Surrogate-model predictions for materials that may not exist

Within ML-r2SCAN+U, the (100) surface plane of Na3WF7 (Cm, monoclinic) (from the bulk band edges) is found to have an ionization potential of 4.85 eV.

Within ML-r2SCAN+rVV10, monolayer MoS2 on NbS2 is found to have a unrelaxed work of separation of 0.32 J/m².

Within an ML model of a dielectric-dependent hybrid with spin–orbit coupling, the Ba0.5Sr0.5Sn0.5Ti0.5O3/BaTiO3 interface, strained to CaZr0.75Ti0.25O3 (001) (remark: this method failed a lab check) is found to have an electron barrier from the first layer into the second of -1.32 eV.

Within ML-r2SCAN meta-GGA, CuCoMnSe4 (Imma, orthorhombic) is found to have a plasma frequency of 1.91 eV.

Within ML-HSE06 with spin-orbit coupling where it matters, over all directions, Ca4ZnO5 (I4, tetragonal) is found to have a mean electron effective mass of 0.43 electron masses.

Within an ML model of a dielectric-dependent hybrid with spin–orbit coupling, the PbTiO3/La0.5Y0.5ScO3 interface, strained to SrTiO3 (001) (remark: this method failed a lab check) is found to have an electron barrier from the first layer into the second of 2.90 eV.

Within ML-r2SCAN+rVV10, the (10-17) surface of Sr5V2Ge3S10 (R-3m) (from the bulk band edges) is found to have an ionization potential of 3.81 eV.

Within ML-HSE06 hybrid DFT, Na2LiLaCl6 (R3, rhombohedral) is found to have a predicted band gap of 6.59 eV.

Within ML-r2SCANh, SrTi6O13 (P-1, triclinic) is found to have a static dielectric constant of 48.2.

LaAlSi (I41md, tetragonal) was studied in ML-r2SCAN+rVV10, where its formation energy equals -0.74 eV per atom.

LuSi on ZnO (000-1) was studied in ML-r2SCAN with HSE06 band edges (remark: this method failed a lab check), where its electron barrier equals -0.10 eV.

Within ML-r2SCAN meta-GGA, the (001) surface plane of Mg8Ni3BeS12 (P1, triclinic) is found to have a surface energy of 0.60 J/m².